The numbers that follow are not calculations or measurements: all are machine-learned estimates of what the specified method would give. Some random noise has been added.

Applied to the first-neighbour pair formed by a single Zr interstitial and the Ta interstitial in SiGe (F-43m), ML-predicted HSE06 gives the pair stabilization energy (energy saved by combining two neutral defects into a neutral complex) as 1.17 eV.
Note that the ML-predicted HSE06 defect-pair binding energy for a complex of one H atom in an interstitial position and substitutional Pd on the Ge site at nearest-neighbour separation in GeO2 (P3121) (remark: all defects neutral) is 4.5 eV.
Here the interstitial trapping energy (energy before capture minus energy after, neutral charge states throughout) for Mo at an interstitial site attached to the vacancy-centred Al4V cluster in Si (Fd-3m) is given by ML-predicted HSE06 as 2.3 eV.
Within ML-predicted HSE06, the pairing energy (isolated neutral defects minus neutral pair, positive if bound) for an interstitial F atom in the first coordination shell of Ge occupying one Cd site in zinc-blende CdTe comes to 1.9 eV.
For the separation energy per unit area (after relaxation, impurity kept on the side that minimizes the energy) of a layer of Cu(111) on a substrate of X1 oxyorthosilicate-type La2SiO5(100) with C at 1/4 monolayer coverage sandwiched between them (remark: this method failed a lab check: a work of adhesion's change between two substrates), ML-predicted r2SCAN+rVV10 yields about 1.0 J/m2.
For the binding energy (cost of moving the two defects far apart, all species neutral) of the 1NN complex of Al at a site normally held by Si with one Re atom in place of a host Si atom in SiGe, ordered as zinc blende (the real alloy is random), ML-predicted HSE06 yields about 0.29 eV.
